ML-DFT (r2SCAN) gives orthorhombic NiPt$_4$S$_5$(151) (space group Cccm, orthorhombic) an ionization potential of 5.6 eV.
ML-DFT (r2SCAN) predicts that the (110) surface of NbO(PO4) (space group Pca21) has an ionization potential of 8.6 eV.
ML-DFT (r2SCAN) predicts that the (100) surface of CaBi2O2F4 (space group I4/mmm) has an ionization potential of 6.5 eV.
ML-r2SCAN+rVV10 gives tetragonal KPtPS$_4$(332) (space group I4/mcm, tetragonal) an ionization potential of 5.2 eV.
ML-DFT (r2SCAN) predicts that tetragonal CsCdIn$_2$P$_3$(112) (space group P4$_2$/mmc, tetragonal) has an ionization potential of 4.4 eV.
ML-DFT (r2SCAN) predicts that monoclinic NaSrSi$_2$BO$_7$(22$\bar{1}$) (space group Cm, monoclinic) has an ionization potential of 5.9 eV.
ML-DFT (r2SCAN) gives the (110) surface of HgBeO2 (space group I-42d) an ionization potential of 6.2 eV.
ML-r2SCAN+U+rVV10 predicts that the (001) surface of Rb2La2Ti3O10 (space group I4/mmm) has an ionization potential of 3.6 eV.
ML-DFT (r2SCAN) predicts that tetragonal CuGa$_3$P$_2$Se$_2$(001) (space group P$\bar{4}$m2, tetragonal) has an ionization potential of 5.3 eV.
ML-r2SCAN+rVV10 predicts that cubic YAG(100) (space group Ia$\bar{3}$d, cubic) has an ionization potential of 6.1 eV.
ML-r2SCAN+rVV10 predicts that monoclinic ordered Mg$_{0.25}$Zn$_{0.75}$As(102) (space group P2$_1$, monoclinic) has an ionization potential of 4.7 eV.
ML-r2SCAN+rVV10 gives rhombohedral As$_2$Po$_2$S(0001) (space group R$\bar{3}$m, rhombohedral) an ionization potential of 4.8 eV.
ML-r2SCAN+rVV10 predicts that tetragonal Rb$_2$Sr$_3$Ti$_4$O$_{11}$F$_2$(105) (space group I4/mmm, tetragonal) has an ionization potential of 5.2 eV.
ML-r2SCAN+rVV10 predicts that orthorhombic RbIOF$_4$(001) (space group Pnma, orthorhombic) has an ionization potential of 7.9 eV.
ML-r2SCAN+rVV10 predicts that trigonal SrMg$_2$Sb$_2$(01$\bar{1}$1) (space group P$\bar{3}$m1, trigonal) has an ionization potential of 4.1 eV.
ML-r2SCAN+rVV10 gives rhombohedral B$_3$N$_3$H$_3$F$_3$(10$\bar{1}$1) (space group R$\bar{3}$c, rhombohedral) an ionization potential of 7.5 eV.
ML-DFT (r2SCAN) predicts that orthorhombic Sr$_2$InVO$_6$(010) (space group Cmc2$_1$, orthorhombic) has an ionization potential of 6.1 eV.
ML-DFT (r2SCAN) gives orthorhombic ordered Ba$_{0.5}$Sr$_{0.5}$Te$_{0.5}$Se$_{0.5}$(111) (space group Pmma, orthorhombic) an ionization potential of 4.5 eV.
ML-DFT (r2SCAN) predicts that monoclinic KSbPdO$_3$(310) (space group C2/m, monoclinic) has an ionization potential of 4.0 eV.
ML-r2SCAN+rVV10 gives monoclinic AgCdInO$_3$(010) (space group Cm, monoclinic) an ionization potential of 5.5 eV.
ML-r2SCAN+rVV10 gives rhombohedral ThTeO(11$\bar{2}$0) (space group R3m, rhombohedral) an ionization potential of 4.4 eV.
ML-DFT (r2SCAN) gives the (001) surface of SrNb2Bi2O9 (space group I4/mmm) an ionization potential of 5.9 eV.
ML-r2SCAN+U predicts that monoclinic NiMnLu$_2$O$_6$(111) (space group P2$_1$/c, monoclinic) has an ionization potential of 6.2 eV.
ML-DFT (r2SCAN) gives orthorhombic Ba$_2$SrZr$_2$O$_7$(010) (space group Fmm2, orthorhombic) an ionization potential of 4.1 eV.